Values estimated by a neural network for possibly hypothetical materials (not simulated directly):

When K16PdTi15S40 (space group P1) is calculated with ML-r2SCAN+rVV10, the estimated E_gap is 0.71 eV.
We ran ML-DFT-r2SCAN on orthorhombic Cu13 Mg25 Y1 (space group Imm2, #44) and found that its estimated E_gap is 0.00 eV.
When orthorhombic As1 S1 Y1 (space group Cmce, #64) is calculated with ML-DFT-PBEsol, the estimated E_gap is 0.00 eV.
We ran ML-DFT-r2SCAN on monoclinic Fr6 Nb5 O18 Ta1 (space group Pm, #6) and found that its estimated E_gap is 2.86 eV.
When orthorhombic Al1 Si1 Ta1 Tc1 Ti3 (space group Cmme, #67) is calculated with ML-DFT-r2SCAN, the estimated E_gap is 0.00 eV.
We ran ML-DFT-r2SCAN on tetragonal Cu4 Ru3 (space group I4₁22, #98) and found that its estimated E_gap is 0.00 eV.
We ran ML-DFT-r2SCAN on tetragonal In3 Nb4 Ti1 (space group I4/mmm, #139) and found that its estimated E_gap is 0.00 eV.
We ran ML-r2SCAN+D4 on monoclinic Cu1 K1 S2 (space group C2/c, #15) and found that its estimated E_gap is 0.78 eV.